glassy Ge37Sb29Se21Te13 by ML-r2SCAN+D3 (remark: a learned potential made the glass) => predicted band gap (tail states excluded) 1.05 eV
amorphous As45S36Se19 by ML-r2SCAN+D3 (remark: a learned potential made the glass) => predicted band gap (tail states excluded) 1.87 eV
glassy 74.6SiO2–18.3Al2O3–7.1TiO2 (mol%) by ML-r²SCAN (remark: a learned potential made the glass) => predicted Eg (with band tails) 3.34 eV
glassy Si18As8Se74 by ML-HSE06 (remark: a learned potential made the glass) => predicted band gap (tail states excluded) 2.55 eV
amorphous Mg35Si29Y21Al15 oxide by ML-r²SCAN (remark: a learned potential made the glass) => predicted Eg (with band tails) 4.31 eV
amorphous Al56Si44 oxynitride with 17% N by ML-HSE06 (remark: a learned potential made the glass) => predicted Eg (with band tails) 4.61 eV
glassy Ge0.46Ta0.36Al0.18O1.089N0.667 by ML-r²SCAN (remark: a learned potential made the glass) => predicted Eg (with band tails) 2.61 eV
amorphous As98Ge2 oxynitride with 27% N by ML-HSE06 (remark: a learned potential made the glass) => predicted Eg (with band tails) 3.27 eV
glassy Si16Sb15Ge10Se27S32 by ML-HSE06 (remark: a learned potential made the glass) => predicted band gap (tail states excluded) 2.46 eV
glassy 43.3Ga2O3–23.3Al2O3–33.3MgO (mol%) by ML-HSE06 (remark: a learned potential made the glass) => predicted Eg (with band tails) 4.39 eV
glassy Si0.62Al0.29Ti0.09O0.986N0.579 by ML-r²SCAN (remark: a learned potential made the glass) => predicted Eg (with band tails) 2.11 eV
glassy Ga0.79Y0.21O0.797N0.468 by ML-r²SCAN (remark: a learned potential made the glass) => predicted Eg (with band tails) 2.55 eV
glassy 48.4SiO2–44.1SrO–7.5Y2O3 (mol%) by ML-HSE06 (remark: a learned potential made the glass) => predicted Eg (with band tails) 5.32 eV
glassy Sb17Se69Te14 by ML-HSE06 (remark: a learned potential made the glass) => predicted band gap (tail states excluded) 1.41 eV
glassy As31S19Ge6Se44 by ML-r2SCAN+D3 (remark: a learned potential made the glass) => predicted band gap (tail states excluded) 1.86 eV
glassy Si0.65Al0.16Sc0.1Ta0.09O1.748N0.112 by ML-HSE06 (remark: a learned potential made the glass) => predicted Eg (with band tails) 4.78 eV
glassy Ge20S55Se25 by ML-HSE06 (remark: a learned potential made the glass) => predicted band gap (tail states excluded) 2.88 eV
glassy 75.8SiO2–23.2MgO–1Y2O3 (mol%) by ML-r²SCAN (remark: a learned potential made the glass) => predicted Eg (with band tails) 4.51 eV
glassy Al13Sb8Se56As23 by ML-r2SCAN+D3 (remark: a learned potential made the glass) => predicted band gap (tail states excluded) 1.70 eV
glassy 48MgO–42SiO2–10TiO2 (mol%) by ML-HSE06 (remark: a learned potential made the glass) => predicted Eg (with band tails) 4.63 eV
amorphous Ti59Si41 oxynitride with 16% N by ML-r²SCAN (remark: a learned potential made the glass) => predicted Eg (with band tails) 2.21 eV
amorphous Sr46Si37Al17 oxide by ML-HSE06 (remark: a learned potential made the glass) => predicted Eg (with band tails) 5.22 eV
amorphous As46Ti38Y16 oxide by ML-HSE06 (remark: a learned potential made the glass) => predicted Eg (with band tails) 4.31 eV
glassy Sb30Te20S50 by ML-r2SCAN+D3 (remark: a learned potential made the glass) => predicted band gap (tail states excluded) 1.23 eV